Estimated by a model fitted to DFT

compound & case & method & remark & +2/+1 ionization level above the VBM [eV] \\
\hline
hexagonal BN & Ni_B-Ta_B pair & ML-predicted HSE06 & shallow levels aren't counted & 0.42 \\